| crystal | symmetry | system | method | remark | result |
|---|---|---|---|---|---|
| Bi2S3 | Pnma | iron-on-bismuth substitution (Fe_{Bi}), optimal growth conditions for forming the defect | ML-r2SCAN+rVV10 with HSE06 band edges | further charges may be stable | formation energy with the Fermi level at midgap 1.22 eV |
| IrIn4K3Se7 | Cmmm | indium vacancy (V_{In}), optimal growth conditions for forming the defect | ML-r2SCAN with HSE06 band edges | further charges may be stable | formation energy with the Fermi level at midgap 1.36 eV |
| GaZnPS | R3m | magnesium-on-gallium substitution (Mg_{Ga}) | an ML model of the study of a defect (r2SCAN, against HSE06's band edges) | further charges may be stable | ΔHf of the defect at EF = E_VBM + Eg/2 in its most favorable growth limit 0.71 eV |
| orthorhombic InAgS2 | - | nickel-on-indium substitution (Ni_{In}) | an ML model of the study of a defect (r2SCAN, against HSE06's band edges) | further charges may be stable | ΔHf of the defect at EF = E_VBM + Eg/2 in its most favorable growth limit 0.87 eV |
| BiScTe3 | Pnma | scandium self-interstitial (Sc_{i}), optimal growth conditions for forming the defect | ML-r2SCAN+rVV10 with HSE06 band edges | further charges may be stable | formation energy with the Fermi level at midgap 1.86 eV |
| Zr2Pd2InBi | I-42d | interstitial Li, in the growth that favours it most | ML-r2SCAN with HSE06 band edges | further charges may be stable | formation energy with the Fermi level at midgap 0.80 eV |
| WSc2O6 | P42/mnm | magnesium-on-scandium substitution (Mg_{Sc}), optimal growth conditions for forming the defect | ML-r2SCAN with HSE06 band edges | further charges may be stable | formation energy with the Fermi level at midgap 0.30 eV |
| CuCI3 | R-3 | interstitial H | an ML model of the study of a defect (r2SCAN+rVV10, against HSE06's band edges, with one trapped carrier's self-interaction removed) | further charges may be stable | ΔHf of the defect at EF = E_VBM + Eg/2 in its most favorable growth limit 1.12 eV |
| Cd2MgSe3 | Cc | magnesium vacancy (V_{Mg}), optimal growth conditions for forming the defect | ML-r2SCAN+rVV10 with HSE06 band edges | further charges may be stable | formation energy with the Fermi level at midgap 1.83 eV |
| Zr2Fe2O7 | C2/m | nickel-on-iron substitution (Ni_{Fe}) | an ML model of the study of a defect (r2SCAN, against HSE06's band edges) | further charges may be stable | ΔHf of the defect at EF = E_VBM + Eg/2 in its most favorable growth limit 1.31 eV |
| MgO | - | aluminum-on-magnesium substitution (Al_{Mg}), optimal growth conditions for forming the defect | ML-r2SCAN with HSE06 band edges | further charges may be stable | formation energy with the Fermi level at midgap -0.67 eV |
| Ba4Sb8Se3O21 | C2/c | interstitial O, in the growth that favours it most | ML-r2SCAN with HSE06 band edges | further charges may be stable | formation energy with the Fermi level at midgap 1.11 eV |
| Al8SbAs7 | F-43m | Mg on Al's site | an ML model of the study of a defect (r2SCAN, against HSE06's band edges, with one trapped carrier's self-interaction removed) | further charges may be stable | ΔHf of the defect at EF = E_VBM + Eg/2 in its most favorable growth limit 0.76 eV |
| GeSe | Pnma | interstitial H | an ML model of the study of a defect (r2SCAN+rVV10, against HSE06's band edges) | further charges may be stable | ΔHf of the defect at EF = E_VBM + Eg/2 in its most favorable growth limit 1.63 eV |
| Hg4TeSe3 | P3121 | tellurium self-interstitial (Te_{i}), optimal growth conditions for forming the defect | ML-r2SCAN+rVV10 with HSE06 band edges | further charges may be stable | formation energy with the Fermi level at midgap 1.42 eV |
| ZnBeSe2 | Pna21 | gold-on-beryllium substitution (Au_{Be}), optimal growth conditions for forming the defect | ML-r2SCAN+rVV10 with HSE06 band edges | further charges may be stable | formation energy with the Fermi level at midgap 0.66 eV |
| Sr3Ba2As4 | P21/c | scandium-on-arsenic substitution (Sc_{As}), optimal growth conditions for forming the defect | ML-r2SCAN+rVV10 with HSE06 band edges | further charges may be stable | formation energy with the Fermi level at midgap 2.75 eV |
| Cs2KBi | P63/mmc | interstitial Sb, in the growth that favours it most | ML-r2SCAN with HSE06 band edges | further charges may be stable | formation energy with the Fermi level at midgap 1.30 eV |
| TaCu3SeS3 | R3m | copper-on-tantalum antisite (Cu_{Ta}), optimal growth conditions for forming the defect | ML-r2SCAN with HSE06 band edges | further charges may be stable | formation energy with the Fermi level at midgap 1.30 eV |
| BaF2 | Fm-3m | Li on Ba's site, in the growth that favours it most | ML-r2SCAN with HSE06 band edges | further charges may be stable | formation energy with the Fermi level at midgap 0.02 eV |
| HfO2 | P42/nmc | oxygen self-interstitial (O_{i}), optimal growth conditions for forming the defect | ML-r2SCAN with HSE06 band edges | further charges may be stable | formation energy with the Fermi level at midgap 1.27 eV |
| C6H9N2O5P | Cc | hydrogen self-interstitial (H_{i}), optimal growth conditions for forming the defect | ML-r2SCAN with HSE06 band edges | further charges may be stable | formation energy with the Fermi level at midgap 1.17 eV |
| In2S3 | Cc | sulfur vacancy (V_{S}), optimal growth conditions for forming the defect | ML-r2SCAN with HSE06 band edges | further charges may be stable | formation energy with the Fermi level at midgap 0.64 eV |
| Ga2S3 | Imm2 | F on S's site, in the growth that favours it most | ML-r2SCAN with HSE06 band edges | further charges may be stable | formation energy with the Fermi level at midgap 0.83 eV |
| GeLu4S7 | P-3 | interstitial Lu, in the growth that favours it most | ML-r2SCAN+rVV10 with HSE06 band edges | further charges may be stable | formation energy with the Fermi level at midgap 1.95 eV |
| ZnSiAsP | Cc | Mn on Si's site, in the growth that favours it most | ML-r2SCAN with HSE06 band edges | further charges may be stable | formation energy with the Fermi level at midgap 0.95 eV |
| Li6O2I4 | P21/c | nitrogen-on-iodine substitution (N_{I}) | an ML model of the study of a defect (r2SCAN+rVV10, against HSE06's band edges) | further charges may be stable | ΔHf of the defect at EF = E_VBM + Eg/2 in its most favorable growth limit 3.63 eV |
| Al3GaN4 | Pm | tin-on-gallium substitution (Sn_{Ga}) | an ML model of the study of a defect (r2SCAN, against HSE06's band edges) | further charges may be stable | ΔHf of the defect at EF = E_VBM + Eg/2 in its most favorable growth limit 1.94 eV |
| Ga4SbAs3 | P-43m | interstitial H, in the growth that favours it most | ML-r2SCAN+rVV10 with HSE06 band edges | further charges may be stable | formation energy with the Fermi level at midgap 1.94 eV |
| ZrMg3BaN4 | I41/a | lanthanum-on-barium substitution (La_{Ba}), optimal growth conditions for forming the defect | ML-r2SCAN with HSE06 band edges | further charges may be stable | formation energy with the Fermi level at midgap -0.34 eV |
| Al2Sn2TeSe3 | C2 | tellurium-on-selenium antisite (Te_{Se}), optimal growth conditions for forming the defect | ML-r2SCAN with HSE06 band edges | further charges may be stable | formation energy with the Fermi level at midgap -0.01 eV |
| TaBa3As3O | Pnma | hydrogen-on-arsenic substitution (H_{As}) | an ML model of the study of a defect (r2SCAN+rVV10, against HSE06's band edges, with one trapped carrier's self-interaction removed) | further charges may be stable | ΔHf of the defect at EF = E_VBM + Eg/2 in its most favorable growth limit 1.10 eV |